# Predictions of a model fitted to DFT for known or invented materials

ML-HSE06 gives trigonal Al1 Mo2 O8 Rb1 (P3̄m1) a high-frequency dielectric constant ε_∞ of 2.77.
ML-r²SCAN gives the (0001) surface of Hf2In2N (P-3m1) an E_vac − E_F of 4.17 eV.
ML-r²SCAN gives trigonal Cs1 O6 Ta1 Te1 (P312) a high-frequency dielectric constant ε_∞ of 3.19.
ML-r²SCAN gives the (100) face of orthorhombic B4 O8 Th1 (Pnma) a valence band maximum below the vacuum level of 6.93 eV.
ML-r2SCAN+rVV10 with HSE06 band edges predicts that a Cr₂AlC(0001) contact on Al₂TiO₅(011) (remark: this method failed a lab check) has an E_c − E_F at the interface of 0.69 eV.
ML-r²SCAN predicts that CsMgRhF6 (P42nm) has an E_f of -2.81 eV atom⁻¹.
ML-r²SCAN predicts that a single arsenic impurity atom in hexagonal Ru (P6₃/mmc) has an E_sol relative to the pure solute element of 0.75 eV.
ML-r²SCAN gives CrB₂ on AlGaN₂(0001̄) an interfacial energy γ of 2.03 J m-2.
ML-r2SCAN+rVV10 predicts that C2/c CaGa4O7(20-1) on Pm-3m BaSnO3(100), fit 3 (remark: this method failed a lab check) has a work of separation W_sep of 1.95 J m-2.
ML-r2SCAN+rVV10 with HSE06 band edges gives Nd on Ba's site in BaYCuTe3 (Cmcm) (in the growth that favours it most) (remark: further charges may be stable) a formation energy for E_F in the middle of the band gap of 0.55 eV.
ML-r2SCAN+rVV10 gives C8H18Cl6N10P6 (P-1) an average electron effective mass of 4.7 m_e.
ML-r2SCAN+rVV10 with HSE06 band edges predicts that SiGe(110)/HoAuSn(110), lattice match 2 (remark: 4f levels left out) has a valence band offset of SiGe with respect to HoAuSn of -0.27 eV.
ML-r²SCAN predicts that the (11-20) surface of Mg3Zn2Se3S2 (R3m) has a valence band maximum below the vacuum level of 6.11 eV.
ML-r2SCAN+rVV10 predicts that Cu₂ZnGeSe₄(101)/Si₂CN₄(100) (remark: this method failed a lab check) has a work of separation W_sep of 0.83 J m-2.
ML-GW (G₀W₀@r2SCAN) gives monoclinic Ba2 O5 Y2 (C2/m) a predicted bandgap energy of 4.94 eV.
ML-r²SCAN predicts that triclinic B8 Ge1 O21 Ti3 Zn1 (P1̄) has an isotropic average of the lattice thermal conductivity tensor at 300 K without isotopic disorder (phonon Boltzmann equation, r2SCAN meta-GGA) of 8.1 W/m-K.
ML-r2SCAN+rVV10 predicts that NaMgF₃(010)/Nb₃B₄(101) (remark: this method failed a lab check) has a work of separation W_sep of 1.21 J m-2.
ML-HSE06 on a learned potential's paths gives migration of the oxygen vacancy in hexagonal Ca3 O5 Si1 (P6₃mc) (ion charge: -2, path: the easiest) an E_m of 0.75 eV.
ML-r²SCAN gives tetragonal C3 Ti1 Y2 (I4/mmm) a r2SCAN plasma frequency of 3.57 eV.
ML-HSE06 gives orthorhombic Br5 Co1 Rb2 (Pmmm) a predicted bandgap energy of 1.19 eV.
ML-r²SCAN predicts that a single gallium impurity atom in cubic Sn (Fd3̄m) has an E_sol relative to the pure solute element of 0.20 eV.
ML-r2SCAN+rVV10 with HSE06 band edges predicts that the Pb(100)–Bi₂Se₃ monolayer interface (remark: this method failed a lab check) has an E_c − E_F at the interface of -0.82 eV.
ML-HSE06 predicts that the N(O) defect in tetragonal Ba4 O10 Sn3 (I4/mmm) (remark: further charges may be stable) has a charge-state transition level (−1/0) referenced to the VBM of 2.24 eV.
ML-r²SCAN gives crystalline TcW deposited on amorphous Al₂O₃ (remark: a learned potential made the glass) a work of separation with slabs frozen at the interface geometry of 2.34 J m-2.
ML-r²SCAN gives monoclinic Ge3 W1 Y1 (C2/m) an elastic shear modulus of 66 GPa.
an ML model of a dielectric-dependent hybrid + SOC predicts that the junction between β-Ga₀.₅Al₁.₅O₃ and β-Ga₀.₇₅Al₁.₂₅O₃ on β-Al₀.₂₅In₀.₂₅Ga₁.₅O₃(001) (remark: this method failed a lab check) has a valence band offset of β-Al₁.₅Ga₀.₅O₃ with respect to β-Al₁.₂₅Ga₀.₇₅O₃ of -0.08 eV.
ML-HSE06 + SOC gives GaP0.875Sb0.125/GaAs0.5625Sb0.4375 on In0.25Ga0.75As(110) (remark: this method failed a lab check) a valence band offset of GaP₀.₈₇₅Sb₀.₁₂₅ with respect to GaAs₀.₅₆₂₅Sb₀.₄₃₇₅ of -0.45 eV.
ML-r2SCAN+rVV10 gives RuO₂(101)/PbSe(100), lattice match 2 (remark: this method failed a lab check) a work of separation W_sep of 0.76 J m-2.
ML-r2SCAN with HSE06 band edges gives PtIn2 on ZnTe(110) (remark: this method failed a lab check) an E_c − E_F at the interface of 1.22 eV.
ML-r²SCAN gives trigonal Hf4 O24 Rb1 S2 Sb2 Sm3 (P3̄) a bulk modulus B of 75 GPa.
ML-DD-RSH-CAM gives the La(Sr) defect in tetragonal Ca1 O6 Sr2 W1 (I4/m) (remark: further charges may be stable) a charge-state transition level (0/+1) referenced to the VBM of 4.91 eV.
ML-r²SCAN gives the (100) surface of Pd8Ag2Ga (C2/m) an E_vac − E_F of 4.78 eV.